# Values estimated by a neural network for materials that may not exist (not first-principles results)

With ML-HSE06 hybrid DFT, we obtain for Ge2O7Y2(001) surface (P-1, No. 2) (from the bulk band edges) an ionization energy of 7.7 eV. With ML-r2SCAN meta-GGA, we obtain for InO6Y3 (Ibam, No. 72) an electronic permittivity by r2SCAN of 3.9.